Within ML-r²SCAN+rVV10 with HSE06 band edges, the AgCu₂PS₄(110)/TlF₃(010) heterojunction is found to have a VBO (AgCu₂PS₄ relative to TlF₃) of 3.33 eV. R-3m B6P(10-11) on R-3c Al2O3(01-12) was studied in ML-r²SCAN+rVV10 with HSE06 band edges, where its VBO (B₆P relative to Al₂O₃) equals 3.23 eV. Within ML-r²SCAN+rVV10 with HSE06 band edges, the Bi₂O₃(101̄)/cubic LaAlO₃(110) heterojunction is found to have a VBO (Bi₂O₃ relative to LaAlO₃) of 1.03 eV. Within ML-r²SCAN+rVV10 with HSE06 band edges, the SrCN₂(011̄2)/MgO(100) heterojunction is found to have a VBO (SrCN₂ relative to MgO) of 0.83 eV. Within ML-r²SCAN+rVV10 with HSE06 band edges, the NaBr(100)/rhombohedral Al₂O₃(0001) heterojunction is found to have a VBO (NaBr relative to Al₂O₃) of 0.68 eV. Within ML-r²SCAN+rVV10 with HSE06 band edges, Fm-3m RbF(100) on P42/mnm MgF2(100) is found to have a VBO (RbF relative to MgF₂) of 2.36 eV. Within ML-r²SCAN+rVV10 with HSE06 band edges, the GeSe(100)/CaPtO₃(010) heterojunction is found to have a VBO (GeSe relative to CaPtO₃) of 0.87 eV. Within ML-r²SCAN+rVV10 with HSE06 band edges, the rhombohedral MoS₂(0001)/AlN(112̄0) heterojunction is found to have a VBO (MoS₂ relative to AlN) of 1.03 eV. Within ML-r²SCAN+rVV10 with HSE06 band edges, the hexagonal CdSe(0001)A/ZnO(112̄0) heterojunction is found to have a VBO (CdSe relative to ZnO) of 1.10 eV. the BeO(112̄0)/PbTe(110) heterojunction was studied in ML-r²SCAN+rVV10 with HSE06 band edges, where its VBO (BeO relative to PbTe) equals -3.76 eV. Within ML-r²SCAN+rVV10 with HSE06 band edges, the MgAl₂O₄(110)/KLaTe₂(112̄0) heterojunction, coincidence cell 2 is found to have a VBO (MgAl₂O₄ relative to KLaTe₂) of -3.31 eV. the ZnAl₂O₄(111)/Zn₂PN₃(100) heterojunction was studied in ML-r²SCAN+rVV10 with HSE06 band edges, where its VBO (ZnAl₂O₄ relative to Zn₂PN₃) equals -1.15 eV. Within ML-r²SCAN+rVV10 with HSE06 band edges, the K₂MgH₄(001)/Ba₂ZrS₄(101) heterojunction, coincidence cell 3 is found to have a VBO (K₂MgH₄ relative to Ba₂ZrS₄) of -0.20 eV. Within ML-r²SCAN+rVV10 with HSE06 band edges, the B₆As(011̄2)/MgS(100) heterojunction is found to have a VBO (B₆As relative to MgS) of 1.19 eV. the BaSiO₃(001)/cubic GeTe(110) heterojunction, coincidence cell 2 was studied in ML-r²SCAN+rVV10 with HSE06 band edges, where its VBO (BaSiO₃ relative to GeTe) equals -3.50 eV. the Li₃TaO₄(001)/MnO(100) heterojunction was studied in ML-r²SCAN+rVV10 with HSE06 band edges, where its VBO (Li₃TaO₄ relative to MnO) equals -2.20 eV.